Estimated by a model fitted to DFT

Task: estimate the ML-estimated hybrid DFT (HSE06) result for O(i)–Si(Ga) in InGaZnO4 (P2/m, No. 10) (an ordered alloy).
Answer: E_bind for (Si(Ga)–O(i))²⁺ from Si(Ga)⁺ + O(i)⁺ (energy released on pairing) -0.44 eV

Q: What does ML-hybrid DFT (HSE06) give for Zr(Zn)–S(O) in wurtzite ZnO?
A: The E_bind for (S(O)–Zr(Zn))²⁺ from S(O)⁰ + Zr(Zn)²⁺ (energy released on pairing) is -0.23 eV.

Task: estimate the ML-hybrid DFT (HSE06) result for Co(i)–Bi(Si) in 4H-SiC.
Answer: E_bind for neutral pair from neutral constituents (energy released on pairing) 1.28 eV

Task: estimate the ML-DFT (r2SCAN) result for Mn(i) diffusion in ZrO2 (P2_1/c, No. 14) (monoclinic, q = +1).
Answer: migration barrier 2.92 eV

Q: What does estimated hybrid DFT (HSE06) give for Ni(i)–V(O) in θ-Al2O3 (C2/m, No. 12) (remark: shallow levels aren't counted)?
A: The (3+/2+) thermodynamic transition level above the valence band edge is 1.76 eV.

Task: estimate the ML-predicted DFT (r2SCAN) result for Cr migration by the interstitial mechanism in Cu2O (Pn-3m) (cuprite, charge +3).
Answer: migration barrier 0.89 eV

Task: estimate the ML-hybrid DFT (HSE06) result for Se(O)–F(O) in cubic In2O3.
Answer: E_bind for (F(O)–Se(O))⁺ from F(O)⁺ + Se(O)⁰ (energy released on pairing) 0.18 eV

Task: estimate the ML-estimated hybrid DFT (HSE06) result for Ca on Ga's site next to interstitial Cl in wurtzite GaN (P63mc).
Answer: E_bind for (Ca(Ga)–Cl(i))⁰ from Ca(Ga)⁻ + Cl(i)⁺ (energy released on pairing) 1.01 eV